Surrogate-model predictions

estimated HSE06 run on baddeleyite-type HfO2, Sn dopant on a Hf site paired with a Be dopant on a Hf site (Sn_Hf–Be_Hf) (remark: shallow levels aren't counted) finished: transition level above valence band (-2/-4) = 4.74 eV
ML-estimated HSE06 run on alpha-Al2O3 (R-3c), Zr dopant on an Al site paired with a Li dopant on an Al site (Zr_Al–Li_Al) (remark: shallow levels aren't counted) finished: transition level above valence band (-1/-2) = 7.14 eV
ML-estimated HSE06 run on wurtzite GaN (P6_3mc), Hf dopant on a Ga site paired with an As dopant on a N site (Hf_Ga–As_N) (remark: shallow levels aren't counted) finished: transition level above valence band (+2/+1) = 0.04 eV
estimated HSE06 run on InGaZnO4 (P2/m), K on Ga's site next to Mg on In's site, an ordered alloy (remark: shallow levels aren't counted) finished: transition level above valence band (-1/-2) = 1.51 eV
ML-HSE06 run on rutile TiO2 (P42/mnm), Na on Ti's site next to interstitial vanadium (V, which isn't a vacancy) (remark: shallow levels aren't counted) finished: transition level above valence band (-1/-2) = 2.88 eV
ML-predicted HSE06 run on diamond cubic Si, N interstitial defect paired with a Co interstitial defect (N_i–Co_i) (remark: shallow levels aren't counted) finished: transition level above valence band (+1/0) = 0.19 eV
surrogate HSE06 run on sinoite (Si2N2O), Si self-interstitial paired with the N vacancy (Si_i–V_N) (remark: shallow levels aren't counted) finished: transition level above valence band (0/-1) = 4.41 eV
estimated HSE06 run on rhombohedral LaAlO3, Zn dopant on an Al site paired with a F dopant on an O site (Zn_Al–F_O) (remark: shallow levels aren't counted) finished: transition level above valence band (+2/+1) = 0.19 eV
surrogate HSE06 run on ordered Hf0.5Zr0.5O2 (Pc), Cu interstitial defect paired with a F dopant on an O site (Cu_i–F_O), alloy in an ordered configuration (remark: shallow levels aren't counted) finished: transition level above valence band (+2/0) = 4.55 eV
ML-predicted HSE06 run on ZrSiO4 (I41/amd), Ba on Zr's site next to interstitial Cl (remark: shallow levels aren't counted) finished: transition level above valence band (+2/+1) = 0.23 eV
estimated HSE06 run on beta-Ga2O3 (C2/m), interstitial Ga next to interstitial Ga (remark: shallow levels aren't counted) finished: transition level above valence band (+2/0) = 4.02 eV
ML-estimated HSE06 run on 2H-MoS2 (P6_3/mmc), Ti dopant on a Mo site paired with a Mn dopant on a Mo site (Ti_Mo–Mn_Mo) (remark: shallow levels aren't counted) finished: transition level above valence band (0/-1) = 0.24 eV
ML-estimated HSE06 run on hexagonal La2O3 (P-3m1), F on O's site next to S on O's site (remark: shallow levels aren't counted) finished: transition level above valence band (+7/+5) = 1.02 eV
ML-predicted HSE06 run on rock-salt MgO, Ni interstitial defect paired with a Li dopant on a Mg site (Ni_i–Li_Mg) (remark: shallow levels aren't counted) finished: transition level above valence band (+1/0) = 2.78 eV
ML-estimated HSE06 run on wurtzite ZnO, Se dopant on an O site paired with a Mn dopant on a Zn site (Se_O–Mn_Zn) (remark: shallow levels aren't counted) finished: transition level above valence band (+2/+1) = 0.3 eV
ML-estimated HSE06 run on zinc-blende GaAs (F-43m), Li interstitial defect paired with a S dopant on an As site (Li_i–S_As) (remark: shallow levels aren't counted) finished: transition level above valence band (+2/0) = 1.14 eV